a (10-10)-oriented V2AlC surface in No. 194 was studied in an ML model of the study of adsorption in HSE06+D4 (starting from r2SCAN's structures), where its ΔE_ads(NH3) at the HSE06-D4 level equals -1.17 eV.

Within ML-RPBE, the (103) surface of LaMgGe2 in I41/amd is found to have a RPBE ΔE_ads(*N) of -0.21 eV.

The (21-4) surface of Mo5P6 in Pm was studied in an ML model of the study of adsorption in HSE06+D4 (starting from r2SCAN's structures), where its energy of adsorption of hydrogen from D4-corrected HSE06 equals -0.86 eV.

a (0 0 1)-oriented Y2RuSnC surface in No. 8 was studied in ML-DFT-r2SCAN, where its r²SCAN adsorption energy of NH3 equals -1.09 eV.

Within ML-DFT-r2SCAN, the (110) surface of Cu2MnRh in Fm-3m is found to have a meta-GGA (r2SCAN) adsorption energy for *S of -2.18 eV.

The (001) surface of Ta3Nb2 in I4/mmm was studied in an ML model of the study of adsorption in HSE06 (starting from r2SCAN+rVV10's structures), where its E_ads of CO (HSE06) equals -3.28 eV.

a (2 1 0)-oriented YNbRe4NiP4 surface in No. 136 was studied in an ML model of the study of adsorption in HSE06 (starting from r2SCAN's structures), where its ΔE_H* (HSE06) equals -1.00 eV.

a (0 1 0)-oriented W4SiC2 surface in No. 63 was studied in ML-BEEF-vdW, on RPBE's structures, where its E_ads of CO (BEEF-vdW) equals -1.51 eV.

a (0 0 1)-oriented LaMg2GaGe surface in No. 107 was studied in ML-BEEF-vdW, on RPBE's structures, where its N adsorption energy (BEEF-vdW) equals -0.69 eV.

Within ML-RPBE, a (10-11)-oriented Sr2Pt5Au12 surface in No. 166 is found to have a RPBE Ead(OH) of -0.06 eV.

Within ML-DFT-r2SCAN, a (01-12)-oriented La2MgAl3 surface in No. 166 is found to have a meta-GGA (r2SCAN) adsorption energy for *F of -2.76 eV.

a (0 1 0)-oriented YCrAs3 surface in No. 26 was studied in an ML model of the study of adsorption in HSE06 (starting from r2SCAN's structures), where its ΔE_C* (HSE06) equals 3.44 eV.

Within ML-RPBE, a (1 0 0)-oriented Ta2V3B4 surface in No. 14 is found to have a RPBE ΔE_ads(*S) of -2.98 eV.

Within ML-RPBE, a (11-21)-oriented PaRhSn surface in No. 189 is found to have a RPBE ΔE_ads(*H) of -0.51 eV.

Within ML-RPBE, a (0001)-oriented Ir5Zn2 surface in No. 166 is found to have a RPBE ΔE_ads(*N) of 0.18 eV.

a (10-10)-oriented LaLiGa3 surface in No. 194 was studied in ML-RPBE, where its RPBE Ead(OOH) equals 2.04 eV.

a (0001)-oriented AlRh3 surface in No. 194 was studied in an ML model of the study of adsorption in HSE06+D4 (starting from r2SCAN+rVV10's structures), where its ΔE_ads(CO) at the HSE06-D4 level equals -2.27 eV.

Within an ML model of the study of adsorption in HSE06+D4 (starting from r2SCAN+rVV10's structures), the (010) surface of Cs3GeTe3 in C2/c is found to have a ΔE_ads(CO) at the HSE06-D4 level of -0.26 eV.

a (0 0 1)-oriented MnFe2CuN surface in No. 123 was studied in ML-DFT-r2SCAN, where its r²SCAN adsorption energy of NH3 equals -0.93 eV.

a (1 1 0)-oriented Nd7DySe8 surface in No. 225 was studied in ML-RPBE, where its RPBE ΔE_ads(*N) equals -0.04 eV.

Within an ML model of the study of adsorption in HSE06 (starting from r2SCAN's structures), a (1 1 1)-oriented V4Al2C surface in No. 227 is found to have a ΔE_H* (HSE06) of -1.24 eV.

a (1 1 1)-oriented Sr2Cu9Al surface in No. 65 was studied in ML-DFT-r2SCAN, where its r²SCAN adsorption energy of NH3 equals -0.83 eV.

a (1 3 1)-oriented Y3Zn3Ge2 surface in No. 63 was studied in ML-RPBE, where its RPBE ΔE_ads(*H) equals -0.65 eV.

The (116) surface of YNi2Te2 in I4/mmm was studied in ML-RPBE, where its RPBE Ead(OOH) equals 2.83 eV.